Estimated by a model fitted to DFT

crystal & space group & case & functional & charge-conserving binding energy for N_O(-1) + v_O(0) → N_O–v_O(-1) [eV] \\
\hline
monoclinic HfO2 & P21/c & N on the O sublattice immediately neighbouring a single O vacancy & ML-predicted HSE06 & 0.08 \\